# ML estimates (not first-principles results)

Compound  Symmetry  System  Functional  Remark  (0/-) acceptor level above the valence band [eV]
barium germanate (BaGeO3)  C2/c  K-on-Ba substitution (KBa)  ML-DD-RSH-CAM  further charges may be stable  2.52
Cs3LaBi2S6  C2/m  N-on-Bi substitution (NBi)  ML-HSE06 hybrid DFT  further charges may be stable  1.57